Surrogate-model predictions

Substitutional sulfur neighboring a cobalt interstitial defect in Si-I was studied in surrogate HSE06 (remark: shallow levels aren't counted), where its (+1/0) thermodynamic transition level below the conduction band edge equals 0.13 eV.
Silicon replacing zirconium neighboring a nitrogen interstitial defect in monoclinic ZrO₂ (space group P2₁/c, no. 14) was studied in surrogate HSE06 (remark: shallow levels aren't counted), where its (-1/-2) thermodynamic transition level below the conduction band edge equals 1.54 eV.